Estimated by a model fitted to DFT

compound & space group & system & theory & remark & result \\
\hline
monoclinic HfO2 & P21/c & In on Hf's site next to interstitial Fe & ML-predicted HSE06 & shallow levels aren't counted & depth of the 0/-1 level below the CBM 1.78 eV \\
β-Ga2O3 & - & Ti on Ga's site next to interstitial N & ML-HSE06 & - & complex binding energy, Ti_Ga(+1) + N_i(+1) → Ti_Ga–N_i(+2) -0.31 eV \\
cassiterite (SnO2) & - & scandium on the tin site next to a tin atom at an interstitial site & ML-predicted HSE06 & - & binding energy evaluated at the conduction band's bottom 1.69 eV \\
alpha-quartz SiO2 & P3221 & Sn on Si's site next to a vacancy of O & estimated HSE06 & shallow levels aren't counted & energy of the 0/-1 transition above the valence band top 6.23 eV \\